Values estimated by a neural network for known or invented materials (not simulated directly)

| Crystal | Space group | System | Theory | Remark | Result |
|---|---|---|---|---|---|
| PdCrS2 | P63/mmc | (10-13)-oriented surface | ML-r2SCAN | - | adsorption energy of Cl by r2SCAN -0.90 eV |
| R-3m AgInO2(01-12) on Pna21 CdP2(100) | - | - | ML-r2SCAN+rVV10 | this method failed a lab check | work of separation 0.89 J/m² |
| Ba3Au2Zn2Sb4 | P-3m1 | - | ML-r2SCAN+rVV10 | - | shear modulus 26.7 GPa |
| TiCo5 | F-43m | (110)-oriented surface | ML-r2SCAN | - | work function 4.41 eV |
| GeMoAs2S6O | P21/c | - | ML-r2SCAN+rVV10 | - | mean electron mass 2.38 electron masses |
| YCuSe2 | C2/m | Mg_Cu | ML-HSE06 | further charges may be stable | transition level above valence band (0/-1) 2.00 eV |
| KCeS2 | R-3m | (10-11)-oriented surface, from the bulk band edges | ML-r2SCAN+rVV10 | - | ionization potential 2.99 eV |
| LiGaO2 | R-3m | - | ML-r2SCANh | - | electronic permittivity 3.34 |
| NiRu4Al5 | P4/mmm | - | ML-r2SCAN | - | plasma frequency 5.90 eV |
| RuB2 (100) on MgO (100), lattice match 2 | - | - | ML-r2SCAN+rVV10 with HSE06 band edges | this method failed a lab check | electron barrier 3.34 eV |
| Co18Si51B9P22 glass | - | - | ML-r2SCAN | a learned potential made the glass; the modulus is about 15% above a fully relaxed glass's | Young's modulus 116 GPa |
| KSbO3/KTaO3 heterojunction on SrTiO3(001) | - | - | an ML model of a dielectric-dependent hybrid with spin–orbit coupling | this method failed a lab check | hole barrier from the first layer into the second -0.14 eV |
| OsAl3 | P42/mnm | - | ML-DD-r2SCANH with spin-orbit coupling | - | estimated band gap 0.84 eV |
| ScRh3 on Ge(001) | - | - | ML-r2SCAN with HSE06 band edges | this method failed a lab check | electron barrier 0.51 eV |
| SrWO4 | P4/nbm | - | ML-r2SCAN | - | mean electron mass 1.47 electron masses |
| Bi4CuSnIr7Te3Se8 | R3 | (2-1-13)-oriented surface | an ML model of the study of adsorption in HSE06+D4 (starting from r2SCAN+rVV10's structures) | - | adsorption energy of S by HSE06+D4 -1.05 eV |
| ZrTiPd6 | P4/mmm | - | ML-r2SCAN | - | plasma frequency 2.44 eV |
| BaLu2O4 | Pnma | - | ML-HSE06 | - | electronic permittivity 3.88 |
| monolayer MoSSe (Se side down) on Zr(0001) | - | - | ML-r2SCAN+rVV10 | - | unrelaxed work of separation 2.10 J/m² |
| Eu3ScO | Pm-3m | (111)-oriented surface | ML-r2SCAN+rVV10 | - | work function 3.13 eV |
| amorphous Si57Rh43 oxynitride with 29% N | - | - | ML-r2SCAN | a learned potential made the glass | formation energy -1.98 eV/atom |
| Sr6Y4Sn10Pd10C5 | P3m1 | - | ML-r2SCAN | - | bulk modulus 76 GPa |
| Pm-3m PrHg(110) on Pm-3m BaSnO3(100) | - | - | ML-r2SCAN+rVV10 | this method failed a lab check | work of separation 2.80 J/m² |
| Mg8Ga | R-3 | (3-1-21)-oriented surface | ML-r2SCAN | - | work function 3.74 eV |